Compound  Symmetry  Case  Theory  Remark  (0/-) acceptor level above the valence band [eV]
SrYF5  No. 15  Mg at the Y position  ML-DD-RSH-CAM  further charges may be stable  3.93
RbCu2VS4  No. 40  Cd at the Cu position  ML-r²SCAN with HSE06 band edges  further charges may be stable  1.76
ZnGeAsP  No. 9  C at the P position  ML-HSE06 hybrid DFT  further charges may be stable  0.02
BaF2  No. 62  Na at the Ba position  ML-DD-RSH-CAM  further charges may be stable  3.29
ScCl3  No. 62  Cl self-interstitial  ML-r²SCAN with HSE06 band edges  further charges may be stable  2.17
CaYCuSe2S  No. 63  P at the S position  ML-r²SCAN+rVV10 with HSE06 band edges  further charges may be stable  0.46
Na2PtS2  Cmc21  S vacancy  ML-DD-RSH-CAM  further charges may be stable  2.47
LiCl·H2O  No. 63  N at the O position  ML-DD-RSH-CAM  further charges may be stable  5.00
Be5Te3Se2  No. 119  N at the Te position  ML-HSE06 hybrid DFT  further charges may be stable  0.07
La2Si2O7  No. 12  Mg at the La position  ML-DD-RSH-CAM  further charges may be stable  2.40
SnZrO4  No. 65  Zr monovacancy  ML-r²SCAN with HSE06 band edges  further charges may be stable  1.50
Sr3Al3Si2SbO14  No. 150  Sr monovacancy  ML-DD-RSH-CAM  further charges may be stable  2.53